Surrogate-model predictions

Crystal	Theory	Work of separation [J/m^2]
film of P6_3/mmc YCuO2(11-20) on I4/mmm Ba2SnO4(001)	ML-r2SCAN+rVV10	1.28